Properties predicted by machine learning for materials that may not exist (not calculations).

[ML-r2SCAN with HSE06 band edges] BaZn2Si2O7 in No. 63, potassium replacing barium (KBa) (remark: further charges may be stable): (−/0) level relative to the valence band maximum = 1.33 eV
[ML-r2SCAN+D3] melt-quenched amorphous Mg–As–Sb–Te–S (7 at.% Mg, 23 at.% As, 17 at.% Sb, 33 at.% Te and 20 at.% S) (remark: a learned potential made the glass): estimated band gap (tail states excluded) = 1.31 eV
[ML-hybrid DFT (HSE06)] Cu2CdGeTe2Se2 in No. 42, chlorine replacing selenium (ClSe) (remark: further charges may be stable): (0/+) level relative to the valence band maximum = 0.62 eV
[ML-hybrid DFT (HSE06)] Fe16SnSi15O48 in No. 1: estimated electronic band gap = 2.66 eV
[ML-r2SCAN+rVV10] RbAg2TaTe4 in No. 121: electron band mass = 0.88 m_e
[an ML model of a dielectric-dependent hybrid with spin–orbit coupling] β-In0.5Al0.5GaO3–β-Ga0.75Al1.25O3 heterointerface grown on β-AlGaO3(−201) (remark: this method failed a lab check): conduction band discontinuity ΔEc (positive if higher in β-Al1.25Ga0.75O3) = 1.11 eV
[ML-r2SCAN with HSE06 band edges] InBi contact on AlGaAs2(110) (remark: this method failed a lab check): ΦBn = 1.15 eV
[ML-hybrid DFT (HSE06)] Ca2ZrO4 in No. 55, niobium replacing zirconium (NbZr) (remark: further charges may be stable): (0/+) level relative to the valence band maximum = 3.85 eV
[ML-DFT (r2SCAN)] RaY2F8 in No. 121: estimated electronic band gap = 7.71 eV
[ML-DFT (r2SCAN)] Fe2ReGa in No. 139: estimated electronic band gap = 0.00 eV
[ML-r2SCAN with HSE06 band edges] CsTaB2O6 in No. 31, titanium replacing tantalum (TiTa) (remark: further charges may be stable): (−/0) level relative to the valence band maximum = 1.40 eV
[ML-DFT (r2SCAN)] La3Ru2Zr2Ge4 in No. 25: bare plasma frequency ωpl = 2.31 eV
[ML-DFT (r2SCAN)] Ca3SiPd2O8 in No. 2, calculated at 300 K: isotopically pure κph = 3.6 W m-1 K-1
[ML-r2SCAN+rVV10] amorphous In64Al21Zr15 oxide (remark: a learned potential made the glass): mass density ρm = 5.97 g/cm3
[ML-DFT (r2SCAN)] melt-quenched amorphous La-Si-O-N (cation ratio La:Si = 50:50, N/(N+O) = 0.06) (remark: a learned potential made the glass): formation energy per atom (ΔEf) = -3.26 eV atom⁻¹
[ML-DFT (r2SCAN)] V4Co9Ru3 in P1, (001) surface: work function Φ = 4.68 eV